Properties predicted by machine learning for materials that may not exist (not first-principles results)

We ran ML-r²SCAN with HSE06 band edges on a substitutional vanadium impurity at the Ga site in Ga2O7Si2 (P2_1/c, no. 14) (remark: further charges may be stable) and found that its transition level above valence band (0/-1) is 5.24 eV.

We ran ML-r²SCAN on amorphous SiO2/HfO2 with an oxide layer of 50% P and 50% Sr (remark: a learned potential made the glass; this method failed a lab check; the HfO2 is largely crystalline) and found that its threshold shift is -0.692 V.

We ran ML-r²SCAN+rVV10 on BiBrCaO4Si (C2/m, no. 12) and found that its shear modulus is 31.4 GPa.

We ran ML-r²SCAN+rVV10 with HSE06 band edges on orthorhombic CaBr2(010)/trirutile MgSb2O6(001) and found that its valence offset (film less substrate) is 1.05 eV.

When a-Ta20.2Zn14.6O65.2 is calculated with ML-r²SCAN (remark: a learned potential made the glass), the static dielectric constant is 17.3.

When bilayer TaTe2Cl2 is calculated with ML-r²SCAN+rVV10 (remark: this method failed a lab check), the work of separation is 0.250 J/m².

We ran ML-r²SCAN on an amorphous SiO2–HfO2 dielectric stack incorporating a layer of Pr–Ta–O with cation fractions of 75% Pr and 25% Ta (remark: a learned potential made the glass; this method failed a lab check; the HfO2 is largely crystalline) and found that its threshold shift is -0.454 V.

When amorphous Zr0.6P0.4O1.6N0.4 on 4H-SiC is calculated with ML-r²SCAN with hybrid band edges (remark: a learned potential made the glass; this method failed a lab check), the electron barrier is 1.00 eV.

When a substitutional vanadium impurity at the Mg site in Mg2SeTe (I-42d, no. 122) is calculated with ML-r²SCAN+rVV10 with HSE06 band edges (remark: further charges may be stable), the transition level above valence band (0/-1) is 3.23 eV.

When monoclinic Pb2O3(10-1) contacted by cubic AuZn(110) is calculated with ML-r²SCAN+rVV10 with HSE06 band edges (remark: this method failed a lab check), the electron barrier is 0.41 eV.

We ran ML-PBEsol with spin–orbit coupling on ZnAuGa (P-6m2) and found that its resistivity at 300 K is 12.5 μΩ cm.

We ran ML-r²SCAN on Ga8Gd7O24Y (Imm2, no. 44) and found that its static dielectric constant is 23.1.

When the SiGe(110)/VNi2Ga interface is calculated with ML-r²SCAN, the interface energy is 0.40 J/m².

We ran ML-r²SCAN on the (1-11) surface of La6Sm3Nb2Rh3O23 (P-1) (from the bulk band edges) (remark: 4f levels left out) and found that its ionization potential is 4.76 eV.

We ran ML-RPBE on the IrSr3Zn3(10-1) surface (C2/m, no. 12) and found that its adsorption energy of H by RPBE is -0.43 eV.

We ran ML-r²SCAN with HSE06 band edges on interstitial S in MgCd3Se3S (P63mc) (remark: further charges may be stable) and found that its transition level above valence band (+1/0) is 0.36 eV.

We ran ML-r²SCAN on the (106) surface of Y4Mg3Ag (P4/mmm) and found that its surface energy is 1.05 J/m².

When a-Si16.7La14.4Mg6.8O62 is calculated with ML-r²SCAN (remark: a learned potential made the glass), the formation energy is -3.29 eV/atom.

We ran ML-r²SCAN with HSE06 band edges on S on Si's site in Ag2HgSiS4 (I-42m) (in the growth that favours it most) (remark: further charges may be stable) and found that its formation energy with Fermi level in mid gap is 2.23 eV.

When O2SrZn (C2, no. 5) is calculated with ML-r²SCAN, the mean linear thermal expansion at 300 K is 9.4 ppm/K.

We ran ML-r²SCAN+rVV10 on AgBaLaSe3 (Cmcm, no. 63) and found that its mean electron effective mass is 0.76 electron masses.

When a-Nb16Zr11.3Te3.4O69.3 is calculated with ML-r²SCAN+rVV10 (remark: a learned potential made the glass), the formation energy is -2.95 eV/atom.

We ran ML-r²SCAN with HSE06 band edges on a Nd_Ba center in BaCdO2 (Cmcm, no. 63) (remark: further charges may be stable; 4f levels left out) and found that its transition level above valence band (+1/0) is 2.65 eV.

We ran ML-r²SCAN on Au3Cs2Te12Zn (R-3m, no. 166) and found that its plasma frequency is 2.03 eV.

We ran ML-r²SCAN on YMgGeC (I41/amd) and found that its plasma frequency is 4.13 eV.

When Al3Au12HgPd15 (I4/mmm, no. 139) is calculated with ML-r²SCAN, the formation energy is -0.32 eV per atom.

When cubic ScPtSb(110) contacted by hexagonal Co(10-11), coincidence cell 2 is calculated with ML-r²SCAN+rVV10 with HSE06 band edges (remark: this method failed a lab check), the electron barrier is 0.76 eV.

When monolayer TiS3 on Cu(110) is calculated with ML-r²SCAN+rVV10, the unrelaxed work of separation is 1.51 J/m².

When a-GaAsTe (atomic ratio Ga:As:Te = 50:44:6) is calculated with ML-r²SCAN+rVV10 (remark: a learned potential made the glass), the Young's modulus is 61 GPa.

We ran ML-r²SCAN on a dilute Ni impurity in Hf (P6_3/mmc, no. 194) and found that its heat of solution from its element is 0.69 eV.

When a-Zn18.9In16.7Sn4.3Ga3O57.1 is calculated with ML-r²SCAN+rVV10 (remark: a learned potential made the glass), the density is 6.29 g/cm³.

When the In2P2Ra(10-10) surface (P6_3/mmc, no. 194) (from the bulk band edges) is calculated with ML-HSE, the ionization potential is 2.58 eV.